Within ML-r2SCAN, the (011) facet of MnRbP3O9 (#62) is found to have an E_surf of 0.53 J/m2. Within ML-r2SCAN, the (10-14) facet of Zr3Sc8Na3S16 (#160) is found to have an E_surf of 0.59 J/m2. The (0001) surface of SiMg2ZrO6 (R-3) was studied in ML-r2SCAN, where its E_surf equals 1.18 J/m2. Within ML-r2SCAN, the (001) surface of LiAu2Cd (I-4m2) is found to have an E_surf of 0.90 J/m2.